Estimates for ideal, clean interfaces

Al₃Sc (111) in contact with C40-structured VSi₂ (0001) was studied in ML-estimated r²SCAN+rVV10 (remark: this method has passed no lab check, and failed one on pairs that react), where its interface separation energy equals 2.85 J/m^2.
Within ML-estimated r²SCAN+rVV10, Pm-3m CsPbCl3(100) on P4/nmm PrOBr(001) is found to have a work of separation per unit area of 0.31 J/m^2.
the LaCu₂ (101̄1) (P6/mmm)/LaRhO₃ (001) (Pnma) interface was studied in ML-estimated r²SCAN+rVV10 (remark: this method failed a lab check: work of separation), where its work of separation per unit area equals 3 J/m^2.
the Y₂C (101̄4) (R3̄m)/BaCu₂Se₂ (001) (Pnma) interface was studied in ML-estimated r²SCAN+rVV10 (remark: this method failed a lab check: work of separation), where its work of separation per unit area equals 2.47 J/m^2.
Within ML-estimated r²SCAN+rVV10, the La₂Pd₂O₅ (110) (P4₂/m)/GaPO₄ (101̄0) (P3₁21) interface is found to have a work of separation per unit area of 1.06 J/m^2.
Within ML-estimated r²SCAN+rVV10, the CdS (112̄0) (P6₃mc)/SiO₂ (001) (P4₁2₁2) interface is found to have a work of separation per unit area of 1.5 J/m^2.
Al (001) in contact with M′-fergusonite-structured YTaO₄ (010) was studied in ML-estimated r²SCAN+rVV10 (remark: this method failed a lab check: a work of adhesion's change between two substrates), where its interface separation energy equals 0.67 J/m^2.
Within ML-estimated r²SCAN+rVV10, the LaMg₃ (100) (Fm3̄m)/La₂O₃ (011̄1) (P3̄m1) interface (remark: this method failed a lab check: work of separation) is found to have a work of separation per unit area of 1.06 J/m^2.
Within ML-estimated r²SCAN+rVV10, the TiN (100) (Fm3̄m)/Rb₂P₃ (111) (Fmmm) interface (remark: this method failed a lab check: work of separation) is found to have a work of separation per unit area of 0.75 J/m^2.
Sr(001) on S-ended Ti2SC(0001) (211 MAX structure) was studied in ML-estimated r²SCAN+rVV10 (remark: this method has passed no lab check, and failed one on pairs that react), where its interface separation energy equals 2.29 J/m^2.
Within ML-estimated r²SCAN+rVV10, the Nb₅B₆ (010) (Cmmm)/HfO₂ (001) (P4₂/nmc) interface (remark: this method failed a lab check: work of separation) is found to have a work of separation per unit area of 2.52 J/m^2.
the YSi (001) (Cmcm)/Cu₃Sn (021) (Pmmn) interface was studied in ML-estimated r²SCAN+rVV10, where its work of separation per unit area equals 2.09 J/m^2.
Within ML-estimated r²SCAN+rVV10, the Ti₂O₃ (0001) (R3̄c)/CdCl₂ (0001) (R3̄m) interface (remark: this method failed a lab check: work of separation) is found to have a work of separation per unit area of 0.73 J/m^2.
Within ML-estimated r²SCAN+rVV10, the Bi₄Te₃ (101̄4) (R3̄m)/GeO₂ (100) (P4₂/mnm) interface is found to have a work of separation per unit area of 0.4 J/m^2.
the Au (111) (Fm3̄m)/Ba₂ZrO₄ (001) (I4/mmm) interface was studied in ML-estimated r²SCAN+rVV10 (remark: this method failed a lab check: work of separation), where its work of separation per unit area equals 0.73 J/m^2.
Within ML-estimated r²SCAN+rVV10, Fm-3m LaSe(100) on F-43m InP(110) (remark: this method failed a lab check: work of separation) is found to have a work of separation per unit area of 1.16 J/m^2.
Within ML-estimated r²SCAN+rVV10, Pb (111) in contact with fluorite-structured CdF₂ (111) (remark: this method failed a lab check: a work of adhesion's change between two substrates) is found to have an interface separation energy of 0.57 J/m^2.
Within ML-estimated r²SCAN+rVV10, the Ti₃O (0001) (P3̄1c)/CuAu (101) (P4/mmm) interface is found to have a work of separation per unit area of 4.08 J/m^2.
the Pd₂B (101) (Pnnm)/LaBO₃ (100) (Pnma) interface was studied in ML-estimated r²SCAN+rVV10 (remark: this method failed a lab check: work of separation), where its work of separation per unit area equals 0.84 J/m^2.
the YCo₅ (101̄0) (P6/mmm)/TiRe (100) (Pm3̄m) interface was studied in ML-estimated r²SCAN+rVV10, where its work of separation per unit area equals 5.31 J/m^2.
Within ML-estimated r²SCAN+rVV10, the Ni₂Ge (101) (Pnma)/Y₂BiO₂ (103) (I4/mmm) interface is found to have a work of separation per unit area of 1.72 J/m^2.
P4/nmm TmOI(001) on Pca21 CoAsS(010) was studied in ML-estimated r²SCAN+rVV10, where its work of separation per unit area equals 0.53 J/m^2.
the Tc (101̄1) (P6₃/mmc)/Al₂TiO₅ (010) (Cmcm) interface was studied in ML-estimated r²SCAN+rVV10 (remark: this method failed a lab check: work of separation), where its work of separation per unit area equals 1.49 J/m^2.
Within ML-estimated r²SCAN+rVV10, P63/mcm Ti5Si3(10-11) on R3m NiS(11-20) is found to have a work of separation per unit area of 3.69 J/m^2.
Pm-3n Nb3Ge(110) on F-43m VFeSb(110) was studied in ML-estimated r²SCAN+rVV10 (remark: this method failed a lab check: work of separation), where its work of separation per unit area equals 3.82 J/m^2.
the PtTe (0001) (R3̄m)/Pd₃Te₂ (021) (Cmcm) interface was studied in ML-estimated r²SCAN+rVV10, where its work of separation per unit area equals 1.09 J/m^2.
Pm-3m FeCo(110) on Fm-3m Co2MnSi(111) was studied in ML-estimated r²SCAN+rVV10, where its work of separation per unit area equals 4.44 J/m^2.
the TaRu (101) (P4/mmm)/ZrSe₃ (001) (P2₁/m) interface was studied in ML-estimated r²SCAN+rVV10 (remark: this method failed a lab check: work of separation), where its work of separation per unit area equals 2.53 J/m^2.
the FeRh (111) (Pm3̄m)/La₂BiO₂ (101) (I4/mmm) interface was studied in ML-estimated r²SCAN+rVV10, where its work of separation per unit area equals 2.15 J/m^2.
Fd-3m Bi2Ru2O7(111) on Pnnm FeP2(010) was studied in ML-estimated r²SCAN+rVV10 (remark: this method failed a lab check: work of separation), where its work of separation per unit area equals 2.05 J/m^2.
Within ML-estimated r²SCAN+rVV10, Rh (001) in contact with ζ-Fe2N-structured Mo₂C (110) (remark: this method has passed no lab check, and failed one on pairs that react) is found to have an interface separation energy of 4.98 J/m^2.
Within ML-estimated r²SCAN+rVV10, the Ti₅Si₄ (101) (P4₁2₁2)/TiTc (100) (Pm3̄m) interface is found to have a work of separation per unit area of 5.51 J/m^2.